Learned estimates of DFT results (not first-principles results):

Calculations on a cubic Ti$_{3}$AlN (100)/cubic HgF$_{2}$ (110) Schottky contact, fit 3 with ML-r²SCAN+rVV10 with HSE06 band edges (remark: this method failed a lab check) yield a Schottky barrier height for electrons of -0.19 eV. Calculations on interstitial H in BaW2TeO9 (space group P21) with ML-HSE (remark: further charges may be stable) yield a (+1/0) CTL above the VBM of 3.51 eV. With ML-r²SCAN, we obtain for tetragonal Sr$_{2}$SnO$_{4}$ (space group #139) a directionally averaged lattice thermal conductivity κ$_{l}$ at room temperature for a monoisotopic composition (Peierls–Boltzmann equation, r2SCAN) of 3.6 W/(m K). Calculations on cubic CdF$_{2}$ (110)/tetragonal Ba$_{2}$ZrO$_{4}$ (001) with ML-r²SCAN+rVV10 (remark: this method failed a lab check) yield a W$_{sep}$ of 1.34 J m⁻². With ML-r²SCAN, we obtain for the amorphous SiO$_{2}$/HfO$_{2}$ interface modified by an oxide layer of 75 at.% Na and 25 at.% In on a cation basis (remark: a learned potential made the glass; this method failed a lab check; the HfO2 is largely crystalline) a Vth change of -1.331 V. With ML-r²SCAN, we obtain for triclinic Rb$_{2}$Bi(ClO$_{4}$)$_{5}$ (space group #2) (temperature: 300) a directionally averaged lattice thermal conductivity κ$_{l}$ at room temperature for a monoisotopic composition (Peierls–Boltzmann equation, r2SCAN) of 0.55 W/(m K). With ML-r²SCAN, we obtain for LiMg2Ni (space group Fm-3m) a plasma energy ħω_p of 6.54 eV. With ML-r²SCAN, we obtain for the SiGe (110)/MoB interface a specific interface energy γ$_{i}$ of 1.54 J m⁻².